{"compound": "NiCr₂S₄ (100)", "space_group": "C2/m, #12", "system": "from the bulk band edges", "method": "ML-DFT-r2SCAN", "VBM depth below vacuum [eV]": 5.69}
{"compound": "Au(111) on ThO2(111) (fluorite structure)", "method": "ML-r²SCAN+rVV10 with HSE06 band edges", "electron barrier height [eV]": 3.35}
{"compound": "Zn0.375Mg0.625S0.1875Te0.8125/In0.1875Al0.8125As0.3125Sb0.6875 on In0.75Al0.25As(001)", "method": "ML-HSE06 + SOC", "remark": "this method failed a lab check", "valence band lineup (first layer measured from the second layer) [eV]": -0.85}
{"compound": "ScPt₄B₄", "space_group": "P4₂/nmc, #137", "method": "ML-DFT-r2SCAN", "ω_p [eV]": 4.14}